Estimates from a network trained on simulations for possibly hypothetical materials (not first-principles results)

[ML-r²SCAN+U] Ag2SnGe3F12 in P213: predicted band gap = 4.07 eV
[ML-r2SCAN meta-GGA] Ba8Mn2Pt in C2/m: predicted band gap = 0.00 eV
[ML-r2SCAN meta-GGA] orthorhombic CoFeWVSi2 in Pmc21, orthorhombic: predicted band gap = 0.00 eV
[ML-r²SCAN+rVV10] rhombohedral BiTlNaRb in R3m, rhombohedral: predicted band gap = 0.40 eV
[ML-r2SCAN meta-GGA] tetragonal Al2ZnPd2 in P4/mbm, tetragonal: predicted band gap = 0.00 eV
[ML-r2SCAN meta-GGA] Ag16Cu8IrO4(PO4)7 in P1: predicted band gap = 0.21 eV
[ML-r²SCANh] triclinic Ag6Cu6Al11HoLi2S26 in P1, triclinic (remark: 4f levels left out): predicted band gap = 2.82 eV
[ML-r²SCAN+rVV10] monoclinic C13H20N2O5 in C2/c, monoclinic: predicted band gap = 3.79 eV
[ML-r²SCAN+rVV10] monoclinic CdCaRbBr5 in C2/c, monoclinic: predicted band gap = 3.92 eV
[ML-r2SCAN meta-GGA] cubic GaFeCoV in F-43m, cubic: predicted band gap = 0.00 eV
[ML-r2SCAN meta-GGA] Sn3Zn2 in P21/m: predicted band gap = 0.00 eV
[ML-r2SCAN meta-GGA] orthorhombic IrRhNiCr in Pmm2, orthorhombic: predicted band gap = 0.00 eV
[ML-r2SCAN meta-GGA] rhombohedral As(HCO2)3 in R3m, rhombohedral: predicted band gap = 4.95 eV
[ML-r²SCAN+rVV10] triclinic C12H11CdCl2N5O3 in P-1, triclinic: predicted band gap = 2.61 eV
[ML-r2SCAN meta-GGA] orthorhombic GaNiF5 in Immm, orthorhombic: predicted band gap = 3.15 eV
[ML-r2SCAN meta-GGA] monoclinic SrGa8Ni7Ag16F56 in C2/m, monoclinic: predicted band gap = 1.74 eV